Estimates for ideal, clean interfaces

CsCl-type YbIn(110)/Td-WTe2(001) junction by surrogate r2SCAN+rVV10 -> work per unit area to separate the interface into two free surfaces 1 J m-2
Im-3m Na(110) on Fd-3m LaRu2(100) by surrogate r2SCAN+rVV10 -> work per unit area to separate the interface into two free surfaces 1.3 J m-2
hexagonal Zn(0001)/cubic PtSn2(110) junction by surrogate r2SCAN+rVV10 -> work per unit area to separate the interface into two free surfaces 1.2 J m-2
hexagonal PdTe(10-10)/bcc Na(100) junction by surrogate r2SCAN+rVV10 -> work per unit area to separate the interface into two free surfaces 1.4 J m-2
fcc Pt(110)/bcc Na(110) junction by surrogate r2SCAN+rVV10 -> work per unit area to separate the interface into two free surfaces 2.2 J m-2
P63/mmc Cr2AlC(0001) on P6322 BaAl2O4(0001) by surrogate r2SCAN+rVV10 (remark: this method failed a lab check: work of separation) -> work per unit area to separate the interface into two free surfaces 1.9 J m-2
tetragonal Zr9S2(001)/spinel ZnAl2S4(100) junction by surrogate r2SCAN+rVV10 (remark: this method failed a lab check: work of separation) -> work per unit area to separate the interface into two free surfaces 3 J m-2
tetragonal NbP(103)/orthorhombic Cu2SnTe3(101) junction by surrogate r2SCAN+rVV10 -> work per unit area to separate the interface into two free surfaces 1.1 J m-2
fcc Ac(111)/rhombohedral Ga2O3(0001) junction by surrogate r2SCAN+rVV10 (remark: this method failed a lab check: work of separation) -> work per unit area to separate the interface into two free surfaces 2.3 J m-2
bcc Mo(111)/cubic CoAl(110) junction by surrogate r2SCAN+rVV10 -> work per unit area to separate the interface into two free surfaces 4.2 J m-2
Fm-3m YSe(100) on Fm-3m LaMg3(100) by surrogate r2SCAN+rVV10 -> work per unit area to separate the interface into two free surfaces 1.1 J m-2
β-W(111)/orthorhombic Sr2PdO3(001) junction by surrogate r2SCAN+rVV10 (remark: this method failed a lab check: work of separation) -> work per unit area to separate the interface into two free surfaces 2.3 J m-2
bcc Mo(110)/triclinic In4Sn3O12(001) junction by surrogate r2SCAN+rVV10 (remark: this method failed a lab check: work of separation) -> work per unit area to separate the interface into two free surfaces 3.1 J m-2
tetragonal Y2BiO2(101)/fcc Rh(110) junction by surrogate r2SCAN+rVV10 -> work per unit area to separate the interface into two free surfaces 2.5 J m-2
hexagonal Pt2Ge(10-11)/tetragonal SnO2(110) junction by surrogate r2SCAN+rVV10 (remark: this method failed a lab check: work of separation) -> work per unit area to separate the interface into two free surfaces 1.8 J m-2
Im-3m V(100) on Fm-3m Rh2P(111) by surrogate r2SCAN+rVV10 -> work per unit area to separate the interface into two free surfaces 4 J m-2
orthorhombic Nb3B4(001)/fcc Pd(111) junction by surrogate r2SCAN+rVV10 -> work per unit area to separate the interface into two free surfaces 5.1 J m-2
η′-Cu6Sn5(100)/orthorhombic BaZnF4(010) junction by surrogate r2SCAN+rVV10 (remark: this method failed a lab check: work of separation) -> work per unit area to separate the interface into two free surfaces 0.4 J m-2
hexagonal TaSi2(0001)/tetragonal BaSe3(100) junction by surrogate r2SCAN+rVV10 (remark: this method failed a lab check: work of separation) -> work per unit area to separate the interface into two free surfaces 1.6 J m-2
orthorhombic Cu3Sn(001)/orthorhombic Zr2Se(010) junction by surrogate r2SCAN+rVV10 -> work per unit area to separate the interface into two free surfaces 2.3 J m-2
Pm-3n Mo3Si(110) on Fm-3m Rh2P(110) by surrogate r2SCAN+rVV10 -> work per unit area to separate the interface into two free surfaces 4.3 J m-2
Cu(001) on a LaGaO3(120) (orthorhombic perovskite structure) substrate by surrogate r2SCAN+rVV10 (remark: this method failed a lab check: a work of adhesion's change between two substrates) -> reversible work per unit area to separate the interface into two free surfaces 1.2 J m-2
zircon-type CaCrO4(100)/hexagonal CdSe(10-10) junction by surrogate r2SCAN+rVV10 -> work per unit area to separate the interface into two free surfaces 0.3 J m-2
cubic Xe(100)/rhombohedral Bi2Se3(0001) junction by surrogate r2SCAN+rVV10 -> work per unit area to separate the interface into two free surfaces 0.2 J m-2